Approximate values from a learned model for known or invented materials (not calculations).

1. In4Gd2O9 [No. 185], temperature: 300: ML-DFT-r2SCAN mean lattice thermal conductivity with one isotope of each element at 300 K by the Boltzmann equation in r2SCAN 8 W/(m K)
2. Mg2AsF [No. 141], at 300 K: ML-DFT-r2SCAN isotopically pure lattice thermal conductivity 5 W/(m K)
3. PmB5As3S5 [No. 174], at 300 K: ML-DFT-r2SCAN isotopically pure lattice thermal conductivity 7 W/(m K)
4. In2CdGeP4 [No. 121]: ML-r2SCAN+rVV10 mean lattice thermal conductivity with one isotope of each element at 300 K by the Boltzmann equation in r2SCAN 22 W/(m K)
5. TlScMgSe4 [No. 8]: ML-r2SCAN+rVV10 mean lattice thermal conductivity with one isotope of each element at 300 K by the Boltzmann equation in r2SCAN 1.5 W/(m K)
6. double perovskite ZrMgLa2O6: ML-DFT-r2SCAN mean lattice thermal conductivity with one isotope of each element at 300 K by the Boltzmann equation in r2SCAN 4 W/(m K)
7. Pb2Al6NbNa3S15 [No. 160]: ML-DFT-r2SCAN mean lattice thermal conductivity with one isotope of each element at 300 K by the Boltzmann equation in r2SCAN 1.0 W/(m K)
8. CoLa4O8 [No. 15], at 300 K: ML-r2SCAN+U isotopically pure lattice thermal conductivity 3.2 W/(m K)